Machine-learning estimates for real and hypothetical materials:

crystal, symmetry, case, functional, remark, transition level above valence band (+1/0) [eV]
ZnCu2GeSe2S2, Fmm2, Al_Zn, ML-r2SCAN with HSE06 band edges, further charges may be stable, 1.2
GeNb9O9Cl20F, Cm, Sb_Ge, ML-r2SCAN with HSE06 band edges, further charges may be stable, 1.4
Bi₂Si₃O₉, P6₃/m, cerium substitutional on bismuth, ML-DD-RSH-CAM, further charges may be stable, 2.3
Sn2SrP2, P42mc, v_P, ML-DD-RSH-CAM, further charges may be stable, 0.5